These calculated values have been blurred a little, so none is exact

* wurtzite beryllium oxide, indium diffusing interstitially, +3 charge state: approximate DFT-HSE06 (remark: In r2SCAN a form with the displaced host atom further from the guest, or the host further rearranged, lies up to 0.2 eV below the lowest compact form) energy barrier for migration within the (0 0 1) plane 2.37 eV
* theta-Al2O3 (space group C2/m), vacancy of Al next to interstitial H: approximate DFT-HSE06 charge-state transition level (0/-1) under the CBM 5.55 eV
* CuAu-I ordered InGaAs2 (space group No. 115), defect pair of tellurium replacing arsenic and zinc replacing gallium, compositionally ordered alloy: approximate DFT-HSE06 complex binding energy (EF = Ev + Eg/2, energy released on pairing) 0.67 eV
* rutile germanium dioxide, defect pair of nitrogen replacing oxygen and a missing oxygen atom: approximate DFT-HSE06 complex binding energy (neutral defects, energy released on pairing) 1.4 eV
* h-boron nitride, defect pair of silicon replacing boron and a missing boron atom: approximate DFT-HSE06 (remark: Si_B–v_B(-3) may not be converged) charge-state transition level (-2/-3) referenced to the VBM 5.42 eV
* Si (space group Fd-3m), Fe migration by the interstitial mechanism, diamond-cubic, charge 0, unpaired electrons: 2: approximate DFT-HSE06 migration barrier for 3D diffusion 1.12 eV
* hexagonal La2O3 (space group P-3m1), Si on La's site next to Zr on La's site: approximate DFT-HSE06 (remark: the host may rearrange around Si_La–Zr_La(0); a level of Zr_La(0) may be missing) complex binding energy (neutral defects, energy released on pairing) 0.85 eV
* β-silicon nitride, defect pair of carbon replacing silicon and magnesium replacing silicon: approximate DFT-HSE06 (remark: some electrons of C_Si–Mg_Si(-4) may be the host's own; C_Si–Mg_Si(-4) may not be converged) complex binding energy (C_Si (q = -2) + Mg_Si (q = -2) -> (C_Si-Mg_Si) (q = -4), energy released on pairing) -1.22 eV
* GaN (space group P63mc), F migration by the interstitial mechanism, wurtzite, charge -1: approximate DFT-r2SCAN barrier to migration in the [0 0 1] direction 2.16 eV
* cubic diamond (carbon), defect pair of a substitutional oxygen atom and a substitutional oxygen atom: approximate DFT-HSE06 charge-state transition level (+1/0) referenced to the VBM 2.18 eV
* β-gallium oxide, gallium-vacancy-assisted migration of gallium-site germanium, -2 charge state: approximate DFT-r2SCAN barrier to migration in the [0 1 0] direction 3.16 eV
* monoclinic HfO2 (space group P21/c), In on Hf's site next to Mg on Hf's site: approximate DFT-HSE06 (remark: the host may rearrange around In_Hf–Mg_Hf(+1); the host may rearrange around In_Hf–Mg_Hf(0)) charge-state transition level (+1/0) referenced to the VBM -0.07 eV
* hcp titanium, titanium-vacancy-assisted migration of titanium-site cobalt: approximate DFT-r2SCAN (remark: The search reached its limit of time before it had tried every likely hop, so a lower path is likelier than usual) migration barrier for 3D diffusion 1.21 eV
* 4H-silicon carbide (space group No. 186), defect pair of phosphorus replacing silicon and an interstitial hydrogen atom: approximate DFT-HSE06 complex binding energy (neutral defects, energy released on pairing) 2.81 eV
* zinc-blende SiGe (space group No. 216), defect pair of boron replacing silicon and antimony replacing silicon, compositionally ordered alloy: approximate DFT-HSE06 (remark: B_Si(-1) can rearrange into a lower defect) complex binding energy (B_Si (q = -1) + Sb_Si (q = +1) -> (B_Si-Sb_Si) (q = 0), energy released on pairing) 0.42 eV
* zinc-blende GaAs (space group F-43m), Cu on Ga's site next to N on As's site: approximate DFT-HSE06 complex binding energy (p-type limit, EF = Ev, energy released on pairing) 0.47 eV
* Cu2O (space group Pn-3m), Sn migration by the interstitial mechanism, cuprite, charge 0: approximate DFT-r2SCAN (remark: The lowest form's or the saddle's largest moves, in the smaller cell and then in HSE06, add up to over 0.8 Å, so HSE06's value is less sure) migration barrier for 3D diffusion 0.54 eV
* 2H-WS2 (space group P63/mmc), Ta on W's site next to interstitial H: approximate DFT-HSE06 complex binding energy (n-type limit, EF = Ec, energy released on pairing) -0.26 eV
* hafnon (hafnium silicate), defect pair of a missing hafnium atom and a missing oxygen atom: approximate DFT-HSE06 (remark: the host may rearrange around v_Hf–v_O(+2)) charge-state transition level (+2/0) under the CBM 6.38 eV
* wurtzite AlN (space group P63mc), Li on Al's site next to Mg on Al's site: approximate DFT-HSE06 charge-state transition level (+1/0) under the CBM 4.84 eV
* HZO (space group No. 7), defect pair of aluminum replacing zirconium and tungsten replacing hafnium, compositionally ordered alloy: approximate DFT-HSE06 charge-state transition level (+2/+1) under the CBM 5.04 eV
* sinoite (disilicon dinitride oxide), defect pair of a missing oxygen atom and an interstitial hydrogen atom: approximate DFT-HSE06 (remark: v_O–H_i(+3) is lower with its parts further apart) complex binding energy (v_O (q = +2) + H_i (q = +1) -> (v_O-H_i) (q = +3), energy released on pairing) -1.75 eV
* α-quartz silica, defect pair of aluminum replacing silicon and arsenic replacing silicon: approximate DFT-HSE06 complex binding energy (Al_Si (q = 0) + As_Si (q = +1) -> (Al_Si-As_Si) (q = +1), energy released on pairing) 0.15 eV
* magnesium oxide (space group No. 225), defect pair of boron replacing magnesium and gallium replacing magnesium: approximate DFT-HSE06 (remark: B_Mg–Ga_Mg(-2) has rearranged away from the named sites) complex binding energy (B_Mg (q = -1) + Ga_Mg (q = -1) -> (B_Mg-Ga_Mg) (q = -2), energy released on pairing) 1.27 eV